Estimated by a model fitted to DFT

{"formula": "Pa-3 PtAs2(110) on P21/m TiS3(001)", "xc": "surrogate r²SCAN+rVV10", "work of separation [J/m²]": 0.48}
{"formula": "P42/mnm Ti2N(110)/P63mc PbI2(0001) [4H polytype]", "xc": "surrogate r²SCAN+rVV10", "remark": "this method failed a lab check: work of separation", "work of separation [J/m²]": 1.33}
{"formula": "F-43m AlP(100)/Fd-3m C(100)", "xc": "surrogate r²SCAN+rVV10", "work of separation [J/m²]": 4.08}
{"formula": "Pm-3m FeRh(100)/P-3m1 TiS2(0001)", "xc": "surrogate r²SCAN+rVV10", "remark": "this method failed a lab check: work of separation", "work of separation [J/m²]": 2.68}
{"formula": "Fm-3m Co2MnGe(100)/Fm-3m Ni(111)", "xc": "surrogate r²SCAN+rVV10", "work of separation [J/m²]": 4.45}
{"formula": "Cmcm YGe(010) on P4/mmm PdHg(101)", "xc": "surrogate r²SCAN+rVV10", "work of separation [J/m²]": 2.15}
{"formula": "Fm-3m TaC(100) on I4/mmm SnF4(001)", "xc": "surrogate r²SCAN+rVV10", "remark": "this method failed a lab check: work of separation", "work of separation [J/m²]": 1.34}
{"formula": "Pnma Na2S5(110) on Pm-3m KMgF3(100)", "xc": "surrogate r²SCAN+rVV10", "work of separation [J/m²]": 0.36}